A machine-learned model estimated all of the following values to approximate the stated functional; they are not calculations or measurements. Some random noise has been added.

This section concerns Au(111) on MoB(112) (α-MoB structure) with 8.7e14 atoms/cm² of S between them (remark: not checked against measurements), whose interfacial work of separation in ML-predicted DFT-r2SCAN is 0.26 J m⁻².
If you need the interfacial segregation energy for an interstitial Hf atom sitting between the ScPd3 film and the Si(111) surface (remark: an idealized interface), ML-predicted DFT-r2SCAN gives -3.70 eV.
The ML-predicted DFT-r2SCAN interface segregation energy (referenced to the dopant inside the semiconductor, negative if the best interface site attracts it) for an interstitial Ru atom at the interface that Si(001) forms with CuAl2 (remark: an idealized interface) is -2.6 eV.
In this work, the binding energy (positive if they attract) (between neutral defects) for Y at the Zr position neighboring Br at the O position in ZrSiO4 (I41/amd, #141) at the ML-predicted DFT-HSE06 level is about 6.06 eV.
Method: ML-predicted DFT-HSE06; property: binding energy (positive if they attract) (between neutral defects); structure: Au on Ga's site next to Na on Ga's site in zinc-blende GaAs (F-43m); value: about 0.4 eV.
With the ML-predicted DFT-r2SCAN functional, the dopant segregation energy for Mn at an interstitial site at the junction of Ga (α-gallium) and Si(001) (remark: an idealized interface) works out to -1.35 eV.
Result for the Ag(111)/W2C(111) (ζ-Fe2N structure) stack with 1.1e15 O atoms per square centimetre between the layers (remark: this method has passed no lab check, and failed one on pairs that react), ML-predicted r²SCAN+rVV10 level, relaxed work of separation: 1.0 J m⁻².
Within the ML-predicted DFT-r2SCAN approximation, the energy of segregation (dopant at the optimal interface site minus dopant in the semiconductor) for one Ru atom in an interstitial position at the interface between Hf5Sn3 and SiGe(110) (remark: an idealized interface) takes the value about -3.6 eV.
For an extra vanadium atom between lattice sites bound to a cluster of four Te substituted next to a vacancy in diamond cubic Si, the trap binding energy (last interstitial only, all species neutral, positive if trapped) expected from ML-predicted DFT-HSE06 is 0.4 eV.
The value we adopt for the ML-predicted DFT-HSE06 binding energy of the complex for neutral defects (positive if bound) of Ag on Ge's site next to interstitial S in zinc-blende SiGe (F-43m, an ordered alloy) is 1.6 eV.
Note on the Pd(111)-on-BeAl2O4(100) (olivine structure) interface carrying C at a dose of 1.2e15 cm^-2 (remark: not checked against measurements): relaxed work of separation with ML-predicted DFT-r2SCAN is 0.4 J m⁻².
For a system consisting of a vacancy of O next to Ge on Si's site in Si2N2O (Cmc21), the ML-predicted DFT-HSE06 binding energy (positive if they attract) (between neutral defects) is 1.5 eV.
As for Sr(111) on Ta-terminated Ta2N(10-11) (ε-Fe2N structure) with Zr impurities at 1.1e15 cm⁻² where the two meet (remark: this method has passed no lab check, and failed one on pairs that react), the interfacial work of separation with ML-predicted r²SCAN+rVV10 comes out at 1.7 J m⁻².
Within ML-predicted r²SCAN+rVV10, the relaxed work of separation (impurity left on the energetically preferred surface) for an interface holding Cl at a coverage of 0.14 ML between Pt(111) and O-terminated PtCoO2(0001) (delafossite structure) (remark: this method has passed no lab check, and failed one on pairs that react) comes to 0.99 J m⁻².
In ML-predicted r²SCAN+rVV10, the work of separation (relaxed separated slabs minus the joined interface, per unit area, with the impurity on its preferred side) associated with an interface holding 3.4 C atoms per square nanometre between CuPd(110) and YVO4(100) (zircon structure) (remark: this method failed a lab check: a work of adhesion's change between two substrates) is 1.03 J m⁻².
As for the Ru_i-Mg_Si complex in diamond cubic elemental silicon, the binding energy (positive if they attract) (between neutral defects) with ML-predicted DFT-HSE06 comes out at 2.21 eV.
The ML-predicted r²SCAN+rVV10 number for the separation energy per unit area (after relaxation, impurity kept on the side that minimizes the energy) of Au(001) on In2O3(110) (bixbyite structure) with 11.0 atoms/nm² of H between them (remark: this method failed a lab check: a work of adhesion's change between two substrates) is 0.7 J m⁻².
The short answer is that the ML-predicted DFT-HSE06 binding energy of the complex (neutral defects, energy cost of separating the pair) for the complex formed by the fluorine interstitial and the palladium interstitial in diamond-cubic germanium is about 0.6 eV.
